However they are worded, all statements below give machine-learned estimates of the named method's results, not calculations or measurements. Some random noise has been added.

Within the estimated r2SCAN approximation, the minimum segregation energy (interface minus semiconductor interior, at the most favourable site) for one Ag atom in an interstitial position at the buried interface of Sn-covered Si(110) (remark: an idealized interface) takes the value -2.41 eV.
In the case of N occupying one Si site at the buried interface of LaNi3-covered Si(111) (remark: an idealized interface), the interfacial segregation energy from estimated r2SCAN is -2.7 eV.
Question: For the vanadium interstitial at the Ru (hcp)/SiGe(001) interface (remark: an idealized interface), what is the interface segregation energy in estimated r2SCAN? Answer: -2.8 eV.
The short answer is that the estimated r2SCAN segregation energy (dopant energy at the best interface site minus that inside the semiconductor) for As occupying one Si site at the Si(111) face beneath a layer of Pt (remark: an idealized interface) is -1.1 eV.
